Values estimated by a neural network for real and hypothetical materials (not calculations)

Nb3In3Ga (space group Cmcm) by ML-r2SCAN → volume 19.4 Å³ per atom
Ba3GaSn2O9 (space group P-1) by ML-r2SCAN → volume 13.9 Å³ per atom
La2CoNi (space group R3m) by ML-r2SCAN+rVV10 → volume 25.1 Å³ per atom
Sc6CoZnAl2 (space group R-3) by ML-r2SCAN → volume 20.1 Å³ per atom
Al10GaSb (space group P-421m) by ML-r2SCAN → volume 17.8 Å³ per atom
TlSc(SO4)2 (space group P-3m1) by ML-HSE06 → volume 16.3 Å³ per atom
Mg8SnBi2 (space group C2/m) by ML-r2SCAN → volume 25.0 Å³ per atom
RbYSe4 (space group P4/nbm) by ML-r2SCAN → volume 28.4 Å³ per atom
La2Sc4C3S3 (space group C2/c) by ML-r2SCAN → volume 18.0 Å³ per atom
Hf2Th2WSe11 (space group Pm) by ML-r2SCAN+rVV10 → volume 26.5 Å³ per atom
Ge3PBr (space group Pmn21) by ML-vdW-DF-cx → volume 24.2 Å³ per atom
NaCaTaSe4 (space group P21/m) by ML-r2SCAN+rVV10 → volume 27.7 Å³ per atom